# ML estimates for known or invented materials (not first-principles results)

With ML-HSE06 with spin–orbit coupling, we obtain for In0.3125Ga0.6875Sb/InAs0.5625P0.4375 on In0.625Al0.375Sb(001) (remark: this method failed a lab check) a valence band discontinuity ΔE_v (positive if higher in In₀.₃₁₂₅Ga₀.₆₈₇₅Sb) of 0.5 eV.

Calculations on Al0.25In0.75N/AlN on GaN(0001) with ML-HSE06 with spin–orbit coupling (remark: this method failed a lab check) yield a valence band discontinuity ΔE_v (positive if higher in Al₀.₂₅In₀.₇₅N) of 1.0 eV.

Calculations on the junction between InₓGa₁₋ₓP (x = 0.5) and ZnSe₁₋ₓTeₓ (x = 0.3125) (substrate: Al₀.₃₁₂₅Ga₀.₆₈₇₅P(001)) with ML-HSE06 with spin–orbit coupling (remark: this method failed a lab check) yield a valence band discontinuity ΔE_v (positive if higher in In₀.₅Ga₀.₅P) of -0.2 eV.

Calculations on the junction between InAs and InₓGa₁₋ₓAs (x = 0.25) (substrate: AlAs₀.₆₂₅Sb₀.₃₇₅(001)) with ML-HSE06 with spin–orbit coupling (remark: this method failed a lab check) yield a valence band discontinuity ΔE_v (positive if higher in InAs) of 0.1 eV.

Calculations on the junction between InₓAl₁₋ₓN (x = 0.25) and AlN (substrate: AlN(0001)) with ML-HSE06 with spin–orbit coupling (remark: this method failed a lab check) yield a valence band discontinuity ΔE_v (positive if higher in In₀.₂₅Al₀.₇₅N) of 0.7 eV.

Calculations on ZnS0.3125Te0.6875/In0.5Ga0.5P on Ge(110) with ML-HSE06 with spin–orbit coupling (remark: this method failed a lab check) yield a valence band discontinuity ΔE_v (positive if higher in ZnS₀.₃₁₂₅Te₀.₆₈₇₅) of 0.4 eV.

With ML-HSE06 with spin–orbit coupling, we obtain for the junction between In₀.₁₂₅Ga₀.₈₇₅As₀.₃₇₅Sb₀.₆₂₅ and ZnₓCd₁₋ₓS (x = 0.8125) (substrate: In₀.₃₇₅Ga₀.₆₂₅As(001)) (remark: this method failed a lab check) a valence band discontinuity ΔE_v (positive if higher in In₀.₁₂₅Ga₀.₈₇₅As₀.₃₇₅Sb₀.₆₂₅) of 1.8 eV.

With ML-HSE06 with spin–orbit coupling, we obtain for the junction between In₀.₆₂₅Al₀.₂₅Ga₀.₁₂₅As and In₀.₅Ga₀.₅As₀.₉₃₇₅P₀.₀₆₂₅ (substrate: AlAs₀.₅P₀.₅(001)) (remark: this method failed a lab check) a valence band discontinuity ΔE_v (positive if higher in In₀.₆₂₅Al₀.₂₅Ga₀.₁₂₅As) of -0.1 eV.

With ML-HSE06 with spin–orbit coupling, we obtain for Al0.875Ga0.125As0.3125Sb0.6875/GaAs on GaSb(001) (remark: this method failed a lab check) a valence band discontinuity ΔE_v (positive if higher in Al₀.₈₇₅Ga₀.₁₂₅As₀.₃₁₂₅Sb₀.₆₈₇₅) of -0.2 eV.

Calculations on the junction between In₀.₀₆₂₅Al₀.₁₂₅Ga₀.₈₁₂₅N and CdₓZn₁₋ₓO (x = 0.1875) (substrate: GaN(0001)) with ML-HSE06 with spin–orbit coupling (remark: this method failed a lab check) yield a valence band discontinuity ΔE_v (positive if higher in In₀.₀₆₂₅Al₀.₁₂₅Ga₀.₈₁₂₅N) of -0.2 eV.

With ML-HSE06 with spin–orbit coupling, we obtain for the junction between In₀.₃₁₂₅Al₀.₆₈₇₅As₀.₆₈₇₅Sb₀.₃₁₂₅ and Zn₀.₂₅Cd₀.₁₂₅Mg₀.₆₂₅Se (substrate: InP(001)) (remark: this method failed a lab check) a valence band discontinuity ΔE_v (positive if higher in In₀.₃₁₂₅Al₀.₆₈₇₅As₀.₆₈₇₅Sb₀.₃₁₂₅) of 1.6 eV.

With ML-HSE06 with spin–orbit coupling, we obtain for InAs0.9375Sb0.0625/AlAs0.25Sb0.75 on In0.25Al0.75Sb(001) (remark: this method failed a lab check) a valence band discontinuity ΔE_v (positive if higher in InAs₀.₉₃₇₅Sb₀.₀₆₂₅) of 0.0 eV.